* Na₂SnO₂ (sodium stannite) in P2₁2₁2₁, at 300 K: ML-DFT (r2SCAN) percentage of lattice thermal conductivity from wave-like tunnelling 17
* S₂MnZrO₆ in Fm3̄m, at 300 K: ML-r²SCAN+U percentage of lattice thermal conductivity from wave-like tunnelling 19
* Y4NSe3Cl3 in P63mc, at 300 K: ML-DFT (r2SCAN) percentage of lattice thermal conductivity from wave-like tunnelling 30
* ZnSeO₃ (zinc selenite) in Pnma, at 300 K: ML-DFT (r2SCAN) percentage of lattice thermal conductivity from wave-like tunnelling 23
* Na₁₀Zn₄O₉ in P4₂/nmc, at 300 K: ML-DFT (r2SCAN) percentage of lattice thermal conductivity from wave-like tunnelling 23
* Sm2RhHfO6 in P21/c, at 300 K: ML-DFT (r2SCAN) percentage of lattice thermal conductivity from wave-like tunnelling 9
* Ca₂SnO₂S₂ in C2/m, at 300 K: ML-DFT (r2SCAN) percentage of lattice thermal conductivity from wave-like tunnelling 7
* LaVO3 in Ama2, at 300 K: ML-DFT (r2SCAN) percentage of lattice thermal conductivity from wave-like tunnelling 8
* Rb₂PtF₆ (rubidium hexafluoroplatinate(IV)) in P3̄m1, at 300 K: ML-DFT (r2SCAN) percentage of lattice thermal conductivity from wave-like tunnelling 15
* ZnBSeTe in I2₁2₁2₁, at 300 K: ML-DFT (r2SCAN) percentage of lattice thermal conductivity from wave-like tunnelling 1
* BaPb₄(PO₄)₆ in R3̄, at 300 K: ML-DFT (r2SCAN) percentage of lattice thermal conductivity from wave-like tunnelling 37
* YScPd₂Bi₂ in Pm, at 300 K: ML-r²SCAN+rVV10 percentage of lattice thermal conductivity from wave-like tunnelling 2